Surrogate-model predictions

ML-r2SCAN+rVV10 gives Pm-3m ZrRu(110) on Fm-3m Au(111) a W_sep of 3.4 J m⁻². ML-r2SCAN+rVV10 gives the orthorhombic VB(111)/tetragonal TiSb2(101) interface a W_sep of 2.6 J m⁻². ML-r2SCAN+rVV10 gives Fm-3m Ag(110) on Fm-3m Co2FeGa(111) a W_sep of 2.9 J m⁻². ML-r2SCAN+rVV10 gives the orthorhombic Pd3Te2(010)/cubic SiGe(110) interface (remark: this method failed a lab check: work of separation) a W_sep of 1.8 J m⁻². ML-r2SCAN+rVV10 gives the orthorhombic ZnGeN2(100)/antifluorite Na2O(111) interface a W_sep of 1.1 J m⁻². ML-r2SCAN+rVV10 predicts that Pm-3m HoMg(100) on Im-3m Nb(110) has a W_sep of 2.8 J m⁻². ML-r2SCAN+rVV10 gives F-43m NiMnSb(111) on P6/mmm LaZn5(10-10) a W_sep of 2.7 J m⁻². ML-r2SCAN+rVV10 predicts that the cubic LaMg(100)/tetragonal ZrSiSe(001) interface has a W_sep of 1.6 J m⁻². ML-r2SCAN+rVV10 predicts that the rhombohedral KLaO2(10-14)/pyrochlore La2Sn2O7(100) interface has a W_sep of 1.3 J m⁻². ML-r2SCAN+rVV10 gives the face-centered cubic Au(110)/tetragonal Ti5Te4(100) interface a W_sep of 1.1 J m⁻². ML-r2SCAN+rVV10 gives the orthorhombic CrB(010)/orthorhombic Sr2Nb2O7(010) interface (remark: this method failed a lab check: work of separation) a W_sep of 1.7 J m⁻². ML-r2SCAN+rVV10 predicts that Pm-3m AuZn(100) on R-3m BaTiF6(11-20) (remark: this method failed a lab check: work of separation) has a W_sep of 0.5 J m⁻².